Machine-learning estimates for materials that may not exist

| Crystal | Symmetry | System | Functional | Remark | Result |
|---|---|---|---|---|---|
| Mg3La on In2AsP(001) | - | - | ML-r2SCAN meta-GGA | - | interface energy -1.30 J/m² |
| Ir alloyed with Mn (T = 550 K) | - | - | ML-r2SCAN meta-GGA | - | free energy of segregation to grain boundaries -0.16 eV |
| Na2Ga2OS3 | C2 | - | ML-r²SCAN+rVV10 | - | hole mass 1.32 m_e |
| MgTi on amorphous Al2O3 with 4.5 O/nm² between them | - | - | ML-r2SCAN meta-GGA | a learned potential made the glass; this method failed a lab check | effective work function 3.38 eV |
| SrLi2Te2 | P-3m1 | - | ML-r²SCAN and r²SCAN+rVV10 | - | static dielectric constant 8.8 |
| monolayer SnS2 on Ag(110) | - | - | ML-r²SCAN+rVV10 with HSE06 band edges | this method failed a lab check | electron barrier 0.14 eV |
| CeMoSe3 (cerium molybdenum selenide) | Pnma | (101) surface plane | ML-RPBE | - | adsorption energy of CH3 by RPBE 0.65 eV |
| non-crystalline silicon gallium oxynitride (Ga/(Si+Ga) = 0.36, N/(N+O) = 0.21) | - | - | ML-r²SCAN+rVV10 | a learned potential made the glass | formation energy -2.21 eV/atom |
| CsBa2PaS5 (cesium barium protactinium sulfide) | Immm | - | ML-r²SCAN and r²SCAN+rVV10 | - | static dielectric constant 14.4 |
| β-Al0.5In0.25Ga1.25O3/β-Al1.5In0.5O3 on β-Al0.25In0.25Ga1.5O3(001) | - | - | an ML model of a dielectric-dependent hybrid + spin-orbit coupling | this method failed a lab check | electron barrier from the first layer into the second 0.61 eV |
| K-Ag-Au compound K2AgAu | Pmma | - | ML-r²SCAN+rVV10 | - | formation energy -0.13 eV/atom |
| Sr-Tl-Ni-Hg compound Sr2TlNi6Hg3 | Im-3m | - | ML-r2SCAN meta-GGA | - | bulk modulus 84 GPa |
| LiZnGaAs2 | Fdd2 | interstitial H | an ML model of the study of a defect (r²SCAN+rVV10, against HSE06's band edges) | further charges may be stable | defect's formation energy in mid-gap, under the growth that favours it 1.82 eV |
| Y-Cu-Pd-Au compound YCuPd10Au7 | I4/mmm | - | ML-r2SCAN meta-GGA | - | plasma frequency 4.32 eV |
| As2SeS2 | P21/c | fluorine substituting for selenium | ML-r²SCAN+rVV10 with HSE06 band edges | further charges may be stable | transition level above valence band (0/-1) 1.33 eV |
| Sc2InPuO8 | Cmmm | - | ML-r2SCAN meta-GGA | - | formation energy -2.86 eV/atom |
| In0.0625Ga0.9375As0.875Sb0.125/In0.375Ga0.625As0.1875P0.8125 on GaAs(001) | - | - | ML-HSE06 + spin-orbit coupling | this method failed a lab check | hole barrier from the first layer into the second 0.58 eV |
| Pd3CuSi | Cmcm | (001) surface | ML-r2SCAN meta-GGA | - | work function 4.66 eV |
| YSn3/3C-SiC(001) metal-semiconductor junction | - | - | ML-r2SCAN meta-GGA | - | interface energy 1.56 J/m² |
| CuZnAs (copper zinc arsenide) | P63mc | - | ML-r2SCAN meta-GGA | - | bulk modulus 89 GPa |
| non-crystalline Al0.44B0.49H0.07 (2.037 g/cc) | - | - | ML-r²SCAN+rVV10 | a learned potential made the glass | Young's modulus 136 GPa |
| hexagonal InN(11-20) on top of L-Mg2NF(001) | - | - | ML-r²SCAN+rVV10 with HSE06 band edges | - | valence offset (film less substrate) 0.34 eV |
| Cs5Rb4AuO | Cmcm | - | ML-r2SCAN meta-GGA | - | formation energy -0.33 eV/atom |
| non-crystalline Ge0.05As0.04Sb0.26Te0.65 | - | - | ML-r²SCAN with HSE06's shift | a learned potential made the glass; this method failed a lab check | predicted Tauc gap 0.57 eV |
| Zr-Nb compound Zr2Nb | I4/mcm | - | ML-r²SCAN, quasi-harmonic to first order | - | mean linear thermal expansion at 300 K by r2SCAN 7.4 10⁻⁶/K |
| MgNbF6 (magnesium niobium fluoride) | C2/m | - | ML-r2SCAN meta-GGA | - | hole mass 25.9 m_e |
| yttrium chloride | P63/m | (11-20) surface plane, from the bulk band edges | ML-HSE06 hybrid DFT | - | ionization potential 9.01 eV |
| non-crystalline Si0.08As0.46Te0.39S0.07 | - | - | an ML model of a learned potential | - | density 4.74 g/cm³ |
| non-crystalline Ge0.38Sb0.03Se0.59 | - | - | ML-r2SCAN meta-GGA | a learned potential made the glass | static dielectric constant 14.1 |
| CuSi5 (copper silicide) | C222 | - | ML-r2SCAN meta-GGA | - | plasma frequency 3.35 eV |
| lanthanum niobate | C2/c | - | ML-HSE06, on the structure from r²SCAN | - | electronic permittivity 4.19 |
| SrNiSb (strontium nickel antimonide) | P-6m2 | - | ML-r2SCAN meta-GGA | - | resistivity at 300 K 24.9 μΩ cm |